Estimates, from a fitted model

compound | ML-estimated thermal conductivity κ [W/(cm K)]
K2Na4Cu2Te5: 0.0076
CrSnTe3: 0.0120
As2 Li1 Pr1 (P4/nmm): 0.094
Ag2 Pb1 Se3: 0.00434
ordered Yb$_{3}$YZn$_{0.5}$Cd$_{1.5}$Se$_{8}$: 0.0140
PtSiAs2: 0.093
Ca3CuO4: 0.056
Zn$_{0.88}$Be$_{0.12}$Se: 0.0491